Estimates from a network trained on simulations for known or invented materials (not calculations):

ordered Na0.5Li1.5ZnH4 (P-3m1, #164) | ML-r2SCAN | electron effective mass: 0.55 mₑ
Gd3O4Br (Cmcm) | ML-r2SCAN | electron effective mass: 0.56 mₑ
Li4CrReO6 (C2) | ML-r²SCAN+U | electron effective mass: 5.9 mₑ
LiTlSrF6 (P312, #149) | ML-r2SCAN | electron effective mass: 0.90 mₑ